Crystal  Space group  Theory  Average electron effective mass [mₑ]
K3VO2S2  P21/c  ML-r2SCAN meta-GGA  6.8
Cl<sub>6</sub>Cs<sub>2</sub>GePb  #225  ML-r2SCAN+rVV10  0.29
K4OBrCl  Cmcm  ML-r2SCAN+rVV10  0.45
lanthanum zinc molybdenum oxide La<sub>2</sub>ZnMoO<sub>6</sub>  #12  ML-r2SCAN+U  6.0
KIrBr14  P1  ML-r2SCAN+rVV10  5.2
iridium oxide Ir<sub>2</sub>O<sub>3</sub>  #60  ML-r2SCAN+U  1.41
Al<sub>5</sub>Fe<sub>5</sub>S<sub>18</sub>Se<sub>12</sub>Y<sub>10</sub>  #14  ML-r2SCAN meta-GGA  11.5
bismuth scandium telluride BiScTe<sub>3</sub>  #161  ML-r2SCAN+rVV10, without spin-orbit coupling, over all directions  0.96
Tl2PbMo2O8  R-3m  ML-r2SCAN meta-GGA  1.95
Ca3Nb2O8  R-3m  ML-r2SCAN, without spin-orbit coupling, over all directions  0.73
Gd<sub>3</sub>LaRb<sub>8</sub>Se<sub>16</sub>Y<sub>4</sub>  #13  ML-r2SCAN meta-GGA  0.82
rubidium potassium palladium fluoride RbKPdF<sub>6</sub>  #149  ML-r2SCAN meta-GGA  15.8
lithium aluminum molybdenum fluoride Li<sub>2</sub>AlMoF<sub>8</sub>  #65  ML-r2SCAN+U  4.7
Na<sub>3</sub>VO<sub>4</sub>·6H<sub>2</sub>O  #146  ML-r2SCAN meta-GGA  20.3
aluminum molybdenum oxide Al<sub>2</sub>MoO<sub>6</sub>  #32  ML-r2SCAN meta-GGA  2.34
NiPuS<sub>5</sub>TiTl  #15  ML-r2SCAN meta-GGA  2.8
BaGeOF4  Pbcm  ML-r2SCAN meta-GGA  0.57
O<sub>2</sub>P<sub>2</sub>S<sub>6</sub>Sr<sub>3</sub>  #164  ML-r2SCAN, without spin-orbit coupling, over all directions  0.50
BaHfOS<sub>2</sub>  #123  ML-r2SCAN meta-GGA  0.33
monoclinic FrY2Cu2IrS6  C2, monoclinic  ML-r2SCAN meta-GGA  1.13
Cl<sub>2</sub>H<sub>8</sub>N<sub>2</sub>O<sub>2</sub>ReSi<sub>12</sub>  #7  ML-r2SCAN+rVV10  2.29
cesium mercury chloride CsHg<sub>3</sub>Cl<sub>7</sub>  #12  ML-r2SCAN+rVV10  0.50
K2CdGeSe4  I-42m  ML-r2SCAN+rVV10  0.44
AgFO<sub>2</sub>Se  #11  ML-r2SCAN+rVV10  0.94
ZnMoN2  P63/mmc  ML-r2SCAN meta-GGA  0.56
yttrium magnesium titanium nitride YMgTiN<sub>3</sub>  #62  ML-r2SCAN meta-GGA  0.71
AsAuBaTe<sub>3</sub>  #11  ML-r2SCAN+rVV10  0.251
Zr2GeO6  P-1  ML-r2SCAN meta-GGA  1.84
Cl<sub>2</sub>Ni<sub>2</sub>O<sub>2</sub>Zn  #1  ML-r2SCAN+rVV10  4.8
Sc3InCu5BiS5O5  Pna21  ML-r2SCAN meta-GGA  0.90
Cs<sub>2</sub>PdS<sub>12</sub>Si<sub>5</sub>  #140  ML-r2SCAN meta-GGA  4.1
Ga<sub>7</sub>Ge<sub>2</sub>S<sub>14</sub>Sc  #82  ML-r2SCAN meta-GGA  1.77